Estimates, from a fitted model

Columns: ML-estimated Debye temperature θ_D [kelvins]; ML-estimated bulk modulus K [GPa]; ML-estimated shear modulus [GPa]
Li0.3Ta0.95Nb0.05Se2: 200 64 31
YVGe: 340 96 56
Fe0.45Ir0.55Si2: 470 187 90
Er11Ir4Al9: 260 100 49
Mg2Cu3Ge0.1Si0.9: 450 95 62
Immm Ce3Pd4Al4: 240 91 35
Ge2VRh: 380 159 76
Co0.86Te0.7B0.3: 270 76 36
Si4Mn2O: 600 145 90
CeLaO3: 350 119 52
FeNi4P7: 520 151 80
SrBi4: 110 40.3 12
Pd2Ir: 340 240 90
NaGa3O5: 430 87 40
YB2Ag2: 360 120 57
YCu2Bi2S2O4: 260 66 39
Te2Pd0.94Pt0.06: 210 64 27
P-3m1 Mn2MgAs2: 300 52 34
LiGa1.9As0.1Ru: 350 117 52
Hf2SnB: 310 141 74
GaHoIn: 250 70 39
Mg3Lu4SrRu4O18: 450 167 72
La0.95Mn0.93Al0.05Sb2: 230 59 31
AgLaCu4: 260 97 31